Estimates from a network trained on simulations (not first-principles results).

crystal; symmetry; theory; remark; result
Nb6SnS (niobium tin sulfide); Pm-3; ML-r2SCAN meta-GGA; -; G 87 GPa
β-In0.25Ga1.75O3/β-Al0.75Ga1.25O3 on β-AlIn0.25Ga0.75O3(010); -; an ML model of a dielectric-dependent hybrid+SOC; this method failed a lab check; conduction band offset ΔE_c (positive if lower in β-In0.25Ga1.75O3) 1.05 eV
Hf0.7Sc0.3O1.85/4H-SiC; -; ML-r²SCAN with hybrid band edges; "a learned potential made the glass; this method failed a lab check"; conduction band offset ΔE_c (positive if lower in 4H-SiC) 0.80 eV
Mg2GeTe4; I-42m; ML-r2SCAN meta-GGA; without LO-TO splitting; maximum zone-center phonon frequency (no LO-TO splitting) 270 cm^-1